Formula & Space group & Theory & Adsorption energy of OOH calculated with the RPBE functional [eV] \\
\hline
Zr6ZnAl(113) surface & P4/mmm & ML-RPBE & 1.6 \\